Estimated by a model fitted to DFT

* tetragonal MoO2(100)/SrHg(100) interface: ML-estimated r2SCAN+rVV10 W_sep 2.34 J m-2
* BaHCl(001)/RuSe2(100) interface: ML-estimated r2SCAN+rVV10 W_sep 0.64 J m-2
* YPO4(110)/Ag2SO4(001) interface: ML-estimated r2SCAN+rVV10 W_sep 0.98 J m-2
* P6/mmm LaGa2(0001) on I4/mmm Cs2HgO2(001): ML-estimated r2SCAN+rVV10 (remark: this method failed a lab check: work of separation) W_sep 0.44 J m-2
* Pm-3m NbIr3(100) on Fm-3m Cu(111): ML-estimated r2SCAN+rVV10 W_sep 4.23 J m-2
* F-43m ZnSe(110) on R-3c AlF3(11-20): ML-estimated r2SCAN+rVV10 W_sep 0.51 J m-2
* HfMo2(100)/CoGe(100) interface: ML-estimated r2SCAN+rVV10 W_sep 4.79 J m-2
* NiSb2(010)/Ti4O5(101) interface: ML-estimated r2SCAN+rVV10 W_sep 2.45 J m-2
* SrBi2Ta2O9(100)/ZnGeAs2(100) interface: ML-estimated r2SCAN+rVV10 W_sep 0.8 J m-2
* CeO2(111)/SnS2(0001) interface: ML-estimated r2SCAN+rVV10 W_sep 0.5 J m-2
* bcc W(110)/Ba2Nb5O9(001) interface: ML-estimated r2SCAN+rVV10 W_sep 1.95 J m-2
* Pt2Ge(10-10)/FePt(001) interface: ML-estimated r2SCAN+rVV10 W_sep 4.4 J m-2
* HfSiS(001)/Mo3Te4(01-12) interface: ML-estimated r2SCAN+rVV10 W_sep 0.28 J m-2
* Cmcm Ta3N5(001) on R-3m NaErS2(10-14): ML-estimated r2SCAN+rVV10 W_sep 1.06 J m-2
* Al(111)/WSi-terminated W5Si3(110): ML-estimated r2SCAN+rVV10 (remark: this method has passed no lab check, and failed one on pairs that react) W_sep 3.6 J m-2
* Ag2F(10-10)/AlSb(110) interface: ML-estimated r2SCAN+rVV10 (remark: this method failed a lab check: work of separation) W_sep 1.28 J m-2
* Po(100)/Mo2N(001) interface: ML-estimated r2SCAN+rVV10 W_sep 1.68 J m-2
* Mo2N(101)/BeO2H2(001) interface: ML-estimated r2SCAN+rVV10 (remark: this method failed a lab check: work of separation) W_sep 0.97 J m-2
* I4/mmm WSi2(110) on P-3m1 Ni2In3(0001): ML-estimated r2SCAN+rVV10 W_sep 2.29 J m-2
* Pm-3m KZnF3(110) on Pnma ThS2(011): ML-estimated r2SCAN+rVV10 W_sep 1.47 J m-2
* TiRu(110)/Rb2TeCl6(110) interface: ML-estimated r2SCAN+rVV10 (remark: this method failed a lab check: work of separation) W_sep 2.11 J m-2
* TiAl(001)/Ba2PbO4(110) interface: ML-estimated r2SCAN+rVV10 (remark: this method failed a lab check: work of separation) W_sep 4.76 J m-2
* Au(110)/BeSiN2(010) interface: ML-estimated r2SCAN+rVV10 (remark: this method failed a lab check: work of separation) W_sep 1.38 J m-2
* ThRh3(111)/HoHg(110) interface: ML-estimated r2SCAN+rVV10 W_sep 3.12 J m-2